According to an ML model of a learned potential, non-crystalline Al0.43Y0.33Si0.17La0.07O1.585 has a mass density of 3.95 g/cm3.
At the ML model of a learned potential level, amorphous As27Ge16Te57 shows a mass density of 5.23 g/cm3.
According to an ML model of a learned potential, non-crystalline Al0.52Sc0.33Si0.15O1.575 has a mass density of 3.11 g/cm3.
At the ML model of a learned potential level, non-crystalline Si0.27As0.06S0.67 shows a mass density of 1.79 g/cm3.
At the ML model of a learned potential level, non-crystalline La0.64Al0.27Si0.09O1.545 shows a mass density of 5.19 g/cm3.
According to an ML model of a learned potential, non-crystalline Si0.48W0.28Mg0.24O2.04 has a mass density of 3.41 g/cm3.
According to an ML model of a learned potential, amorphous Te22Sb6Se72 has a mass density of 4.75 g/cm3.
At the ML model of a learned potential level, amorphous As25S75 shows a mass density of 2.58 g/cm3.
At the ML model of a learned potential level, non-crystalline GeAlOxNy (Ge:Al = 51:49, O:N = 62:38) shows a mass density of 3.59 g/cm3.
According to an ML model of a learned potential, non-crystalline SiYOxNy (Si:Y = 78:22, O:N = 63:37) has a mass density of 3.26 g/cm3.
At the ML model of a learned potential level, amorphous Sb52Ti48 oxide shows a mass density of 4.41 g/cm3.
At the ML model of a learned potential level, non-crystalline Ge0.26As0.29Te0.45 shows a mass density of 5.15 g/cm3.